# Output of a DFT surrogate for known or invented materials

ML-r2SCAN run on Mo₂Mn₂KCsO₈F₂ in R3 finished: maximum magnetic moment on an individual atom = 4.1 μ_B
ML-r2SCAN run on InAuCu₄ in Cmme finished: K = 135 GPa
ML-r2SCAN run on CsRb3Li8B4Se12 in Pmn21 finished: effective electron mass in the c direction = 1.37 mₑ
ML-r2SCAN run on ErAsO₄ in P1̄ (remark: 4f levels left out) finished: estimated minimum direct band gap with spin-orbit coupling = 4.63 eV
ML-r2SCAN+rVV10 run on B₁₇C₄₅N₃₈ glass (ρ = 3.157 g/cm³) (remark: a learned potential made the glass; the potential biases the coordination) finished: mean coordination number ⟨r⟩ = 3.4
ML-r2SCAN run on Mg2Al2O5 in Fmmm finished: hole polaron stabilization energy = 412 meV
ML-r2SCAN run on IrCu2Al in I-4m2 finished: ε_2^inter(0.75 eV) = 29.5
ML-r2SCAN run on AlLu₂ in Pnma finished: mean atomic volume = 24.2 Å³ per atom
ML-HSE06 run on GaRbS₂ in Fd3̄m finished: electronic dipole polarizability = 12.5 Å³ per formula unit
ML-r2SCAN run on Sn₂Ti₄CO in P3̄m1 finished: Poisson coefficient = 0.277
ML-r2SCAN run on IrV₂N in R3m finished: net magnetization = 0.000 μB per atom
ML-r2SCAN+SOC run on C₁₇H₁₄La₄ in P1̄ finished: VB spin-splitting coefficient α = 0.0000 eV Å